Approximate values from a learned model for known or invented materials.

crystal	symmetry	case	functional	remark	result
Sr4Ru4O11	Pm	-	ML-r2SCAN	-	plasma frequency 2.01 eV
TlAg4S3	P4/mmm	S migration by the interstitial mechanism, path: the easiest	ML-r2SCAN on a learned potential's paths	-	activation barrier for hopping 0.52 eV
K2Zn3As6Se13	Pbcm	-	ML-r2SCAN+rVV10	-	average LTC at 300 K excluding isotope scattering, from r2SCAN Boltzmann transport calculations 0.56 W/mK
Sn(AsO4)F	Pnma	-	ML-r2SCAN	-	static dielectric constant 7.2
film of tetragonal Co2B(101) on Ag2MgSiS4(010) (Pc)	-	-	ML-r2SCAN+rVV10 with HSE06 band edges	this method failed a lab check	n-type Schottky barrier 1.57 eV
TiCr3Pt2C3	C2/m	-	ML-r2SCAN	-	bulk elastic modulus 206 GPa
amorphous Ga-Ge (11 at.% Ge, balance Ga)	-	-	ML-r2SCAN+D3	a learned potential made the glass	energy of formation -0.57 eV/atom
La2TiO5 (121)	Pnna	from the bulk band edges	ML-r2SCAN	-	IP 6.06 eV
PbTi on a-ZrO2	-	-	ML-r2SCAN	a learned potential made the glass	work of separation W_sep without relaxation 1.44 J/m2
SrTeAs	P-4	-	ML-r2SCAN+rVV10, quasi-harmonic to first order	-	r²SCAN orientation-averaged coefficient of linear thermal expansion at 300 K 17.0 ppm/°C
K in the Pt matrix (T = 400 K)	-	-	ML-r2SCAN	-	Gibbs free energy of grain boundary segregation -1.37 eV
monolayer α-In2Se3 (tetrahedral In down) on In(101)	-	-	ML-r2SCAN+rVV10	-	ideal work of separation (unrelaxed) 0.32 J/m2